Machine-learning estimates, not calculations

Task: estimate the ML-estimated HSE06 result for Be on Hf's site next to Y on Hf's site in HfO2 (Pca21).
Answer: binding energy Eb for Be(Hf)[2-] + Y(Hf)[1-] ⇌ (Be(Hf)–Y(Hf))[3-] (energy released on pairing) -0.04 eV

Q: What does estimated HSE06 give for Fe on Zr's site next to Se on O's site in monoclinic ZrO2 (P21/c)?
A: The binding energy Eb for Fe(Zr)[1-] + Se(O)[2+] ⇌ (Fe(Zr)–Se(O))[1+] (energy released on pairing) is 1.45 eV.

Q: What does surrogate HSE06 give for B on Si's site next to Pt on Si's site in 4H-SiC (P63mc)?
A: The binding energy Eb for B(Si)[1-] + Pt(Si)[1+] ⇌ (B(Si)–Pt(Si))[0] (energy released on pairing) is 0.71 eV.

Task: estimate the estimated HSE06 result for the (W(Al)–H(i)) defect complex in theta-Al2O3.
Answer: binding energy Eb for W(Al)[1-] + H(i)[1-] ⇌ (W(Al)–H(i))[2-] (energy released on pairing) 0.25 eV

Task: estimate the ML-HSE06 result for Ca on Zr's site next to Mg on Zr's site in HfZrO4 (Pc) (an ordered alloy).
Answer: binding energy Eb for Ca(Zr)[2-] + Mg(Zr)[2-] ⇌ (Ca(Zr)–Mg(Zr))[4-] (energy released on pairing) -0.53 eV